Surrogate-model predictions

formula	theory	remark	result
CuAlS2(110) [I-42d] covered by BaNb2O6(010) [C2221]	surrogate r2SCAN+rVV10	-	separation work 1.13 J/m2
Sn2S3(101) [Pnma] covered by YAlO3(001) [Pnma]	surrogate r2SCAN+rVV10	-	separation work 0.46 J/m2
P6/mmm HfB2(11-20) on I-42d CuGaSe2(103)	surrogate r2SCAN+rVV10	this method failed a lab check: work of separation	separation work 1.93 J/m2
Mg-terminated cubic perovskite-structured KMgF3(001) covered by Sc(0001)	surrogate r2SCAN+rVV10	this method failed a lab check: a work of adhesion's change between two substrates	ideal work of separation (W_sep) 0.9 J/m2
Bi2O2Se(103) [I4/mmm] covered by RbGeI3(110) [Pm-3m]	surrogate r2SCAN+rVV10	-	separation work 0.24 J/m2
GaGeTe(0001) [R-3m] covered by LuIr2(111) [Fd-3m]	surrogate r2SCAN+rVV10	this method failed a lab check: work of separation	separation work 1.33 J/m2
Cr3C2(001) [Pnma] covered by Pd7Se4(010) [P21212]	surrogate r2SCAN+rVV10	-	separation work 3.28 J/m2
WSi2(110) [I4/mmm] covered by PdCu3(111) [Pm-3m]	surrogate r2SCAN+rVV10	-	separation work 3.76 J/m2
Fm-3m Pb(100) on Pnma Cd2GeAs4(001)	surrogate r2SCAN+rVV10	this method failed a lab check: work of separation	separation work 0.55 J/m2
Cmcm TiSi2(001) on P6/mmm ScB2(11-20)	surrogate r2SCAN+rVV10	-	separation work 3.21 J/m2
Ba3In2O6(001) [I4/mmm] covered by YCuS2(100) [Pnma]	surrogate r2SCAN+rVV10	-	separation work 0.64 J/m2
ScNiBi(100) [F-43m] covered by Na2S(110) [Fm-3m]	surrogate r2SCAN+rVV10	-	separation work 1.04 J/m2
Fm-3m ZrC(100) on Pm-3m Ti3AlC(100)	surrogate r2SCAN+rVV10	-	separation work 2.78 J/m2
SnO(001) [P4/nmm] covered by CsPbBr3(100) [Pm-3m]	surrogate r2SCAN+rVV10	-	separation work 0.31 J/m2
CoSi2(111) [Fm-3m] covered by MgPd(110) [Pm-3m]	surrogate r2SCAN+rVV10	-	separation work 2.65 J/m2
P4/nmm BaHfN2(001) on I-42m Cu2CdSiTe4(001)	surrogate r2SCAN+rVV10	-	separation work 1.06 J/m2